Estimates, from a fitted model

# ML-estimated bulk modulus B [gigapascals]; ML-estimated melting point [K]; ML-estimated thermal conductivity k [W/(m K)]; ML-estimated Young's modulus E [GPa]
As2Fe2Li (No. 139) is 57 1196 3.7 66
YbSe2 is 70 1616 3.5 69
ordered Zn0.5Cd0.5Ni (No. 123) is 126 1225 110 128
CeGe2Si2 is 86 1349 19 119
Ti3Sb7 (Im-3m) is 90 1314 3.7 126
Cu0.828Li0.092Co2.07S4 is 113 1263 5.1 109
Ce2V3Ge4 (P41212) is 99 1668 3.0 146
NaCdMg2F7 is 73 1233 2.3 88
SbNO is 27.8 858 5.9 45.5
Pb0.12Cd0.88I2 is 17.5 710 0.50 21.7
P0.7As0.3Pb2ClO7 is 43.0 904 0.8 42.8
Co0.99Mn0.01O2H2 is 53 888 7.1 79
Zr9Co2As4 is 128 2005 9 185
Ta2AlN is 233 2314 25 282
SrNd2O4 is 108 2311 1.9 139
YP5 is 65 1328 5.0 96
CCr2 (No. 194) is 242 1963 10 338
Ce2IrNi0.48In7.52 is 79 1375 19 99
TaNbS is 177 2124 6.7 203
Li2Ta2Sb2O9 is 65 1313 1.5 96
Sr2MgRuO6 is 150 1893 3.4 163
CoNiGe2 is 152 1171 22 184
Eu2Sb12As7 is 42.8 847 3.1 57
Li(FeSb3)4 is 92 1044 1.7 124